At the ML-r²SCAN level, Au3Ga2Y2 (C2/m, #12) shows an imaginary part of the dielectric function at 633 nm of 20.